# A fitted model's guesses for possibly hypothetical materials

ML-r2SCAN shifted to the HSE06 gap run on RbLaMoN4 (P21) finished: double refraction for 589 nm light = 0.4
ML-r2SCAN shifted to the HSE06 gap run on BaAgZrBr7 (Pnma) finished: double refraction for 589 nm light = 0.05
ML-r2SCAN shifted to the HSE06 gap run on monoclinic ReBa₂KO₆ (P2₁/c) finished: double refraction for 589 nm light = 0.022
ML-r2SCAN+rVV10 shifted to the HSE06 gap run on orthorhombic Sb₂TeSe₂ (Pnma) finished: double refraction for 589 nm light = 1.2
ML-r2SCAN+U+rVV10 shifted to the HSE06 gap run on triclinic V₃BrCl₇ (P-1) finished: double refraction for 589 nm light = 0.7
ML-r2SCAN+U shifted to the HSE06 gap run on Ce2NCl3 (C2/m) finished: double refraction for 589 nm light = 0.3
ML-r2SCAN+rVV10 shifted to the HSE06 gap run on orthorhombic Al₃N₃H₃Cl₃ (Pnma) finished: double refraction for 589 nm light = 0.04
ML-r2SCAN+rVV10 shifted to the HSE06 gap run on LiBH3 (P21/c) finished: double refraction for 589 nm light = 0.05